Machine-learned estimates follow: all values approximate what the named method would give, and none is a calculation or measurement. Some random noise has been added.

With exchange and correlation described by ML-DFT (r2SCAN), the segregation energy per dopant atom for an interstitial sodium atom at the interface of Hf₅Ge₃ on Si(110) (remark: an idealized interface) is -2.3 eV.
For the binding energy Eb (neutral defects, energy cost of separating the pair) of Cu on Hf's site next to interstitial Ti in HfO2 (Pca21), ML-hybrid DFT (HSE06) yields 7.5 eV.
Note that the ML-hybrid DFT (HSE06) E_b for neutral defects (positive = bound) for the S_{i}–S_{O} center in θ-Al2O3 is -0.48 eV.
The segregation energy obtained with ML-DFT (r2SCAN) for the O_i defect at the a-Al₂Mg₂O₅/Si(001) interface (remark: an idealized interface; a learned potential made the glass) is -1.1 eV.
Using ML-DFT (r2SCAN), we find that the relaxed work of separation (impurity left on the energetically preferred surface) for a film of Au(111) on O-terminated PtCoO₂(0001) with 2.1 atoms/nm² of fluorine at the interface (remark: not checked against measurements) is 0.12 J/m².
Modelling a single platinum interstitial attached to a monovacancy with four Se substituted in its first shell in diamond cubic Si (Fd-3m, cubic) with ML-hybrid DFT (HSE06), one finds that the attachment energy (one extra neutral interstitial joining a neutral cluster, positive if bound) is about 1.1 eV.
Property: pair binding energy (positive means attraction) for neutral pair from neutral constituents; system: the (Zn(Si)–C(Si)) defect complex in zinc-blende SiGe (F4̄3m, long-range-ordered alloy); ML-hybrid DFT (HSE06) value: about 0.56 eV.
In the case of the Zn (hcp)/Ge(001) interface with the carbon interstitial (remark: an idealized interface), the interface segregation energy (lowest-energy interface site minus semiconductor bulk site) from ML-DFT (r2SCAN) is -2.6 eV.
Next is tungsten on the Mo sublattice and an extra lithium atom on the monolayer on neighbouring sites in ML MoS₂ (remark: all defects neutral), where ML-hybrid DFT (HSE06) puts the pairwise binding energy at 1.64 eV.
ML-hybrid DFT (HSE06) puts the binding energy (positive if they attract) (between neutral defects) for the Cu$_{i}$–v$_{Ga}$ complex in gallium antimonide at 2.48 eV.
For Be on In's site next to interstitial C in zinc-blende InP (F-43m), the ML-hybrid DFT (HSE06) association energy (energy released on pairing) for neutral defects is 1.89 eV.
[ML-DFT (r2SCAN)] The interfacial work of separation for an interface holding chlorine at a dose of 6.2e14 cm^-2 between Sn(100) and Ga-terminated Ti₂GaC(0001) (remark: not checked against measurements) is 0.06 J/m².
For the Sb_Si substitutional defect at the interface that Si(110) forms with ZrMo₂ (relaxed from COD 1522745) (remark: an idealized interface), the ML-DFT (r2SCAN) solute segregation energy (energy with the dopant at its preferred interface site less that with it in the semiconductor) is -1.2 eV.
For a single phosphorus atom replacing Si at the HfGe₂/Si(001) interface (remark: an idealized interface), we find the ML-DFT (r2SCAN) interfacial segregation energy (energy at the preferred interface site, taking the semiconductor interior as zero) to be -0.60 eV.
If you need the relaxed film-substrate work of separation for Au(111) on NaF(001) with 9.6 fluorine atoms per square nanometre where the two meet (remark: this method failed a lab check: a work of adhesion's change between two substrates), ML-r2SCAN+rVV10 gives 0.6 J/m².
